Machine-learning estimates, not calculations

## diamond cubic Si, Pd on a lattice site paired with Li on a lattice site
ML-DFT-HSE06 results
E<sub>bind</sub> (energy cost of separating the pair) for Li<sub>Si</sub><sup>0</sup> + Pd<sub>Si</sub><sup>0</sup> → (Li<sub>Si</sub>–Pd<sub>Si</sub>)<sup>0</sup>: 2.23 eV

## beta-SiC, C-site vacancy paired with Cl substituting for C
ML-estimated DFT-HSE06 results
E<sub>bind</sub> (energy cost of separating the pair) for Cl<sub>C</sub><sup>+1</sup> + V<sub>C</sub><sup>+1</sup> → (Cl<sub>C</sub>–V<sub>C</sub>)<sup>+2</sup>: 1.54 eV